ML estimates:

crystal & theory & remark & CBO (InP relative to Al$_{0.1875}$Ga$_{0.8125}$As) [eV] \\
\hline
Al0.1875Ga0.8125As/InP on GaAs(110) & ML-HSE06 with spin–orbit coupling & this method failed a lab check & -0.25 \\